Formula; Symmetry; Method; Longitudinal speed of sound [km/s]
ZrTa4TiNb4B12; Cmmm; ML-DFT-r2SCAN; 7.8
cubic Au5Pt15V2Th; Fd-3m, No. 227; ML-DFT-r2SCAN; 3.9
Sr10Ca11Mg2Si3Ag4; Pn-3m; ML-DFT-r2SCAN; 3.8
monoclinic PaLiK2S4; P2/m, No. 10; ML-DFT-r2SCAN; 4.1
Hf2NbTi; P4/mmm; ML-DFT-r2SCAN; 4.0
monoclinic Re6Ta3C2N; C2, No. 5; ML-DFT-r2SCAN; 5.7
Cd6Sn7As10P3; P21/m; ML-r²SCAN+rVV10; 4.0
orthorhombic HfFe2Be3O8; Ama2, No. 40; ML-r²SCAN+U; 7.5
HfIn6SiNi9S6; I41md; ML-DFT-r2SCAN; 4.8
tetragonal Bi6Ag2ZnSrBa3; P4/nmm, No. 129; ML-r²SCAN+rVV10; 2.9
rhombohedral Fe12TbB6; R-3m, No. 166; ML-DFT-r2SCAN; 6.4
Sr9Mg6Ag2Sb6As12; C2/m; ML-r²SCAN+rVV10; 4.2
monoclinic CaSi3B; Cm, No. 8; ML-DFT-r2SCAN; 8.0
triclinic Ni3LiNa2O6; P-1, No. 2; ML-r²SCAN+U; 6.9
trigonal V2LuRb3O8; P-3m1, No. 164; ML-DFT-r2SCAN; 4.3
InMg2VO6; Pnma; ML-DFT-r2SCAN; 6.9
K2SrCu(NO2)6; Fmmm; ML-DFT-r2SCAN; 4.3
Sr6Ti2Ge4S9O9; P-3m1; ML-DFT-r2SCAN; 5.2
CoTiO3; C2/c; ML-r²SCAN+U; 7.6
Fe3InO; Immm; ML-r²SCAN+rVV10; 5.2
C12F10Br2; C2/c; ML-r²SCAN+rVV10; 2.8
orthorhombic Al4ZnAs4Te; Cmc2_1, No. 36; ML-r²SCAN+rVV10; 5.3
orthorhombic Ga2PdCaSi; Imm2, No. 44; ML-DFT-r2SCAN; 5.0
tetragonal InZn3Ti4; P4/mmm, No. 123; ML-DFT-r2SCAN; 5.6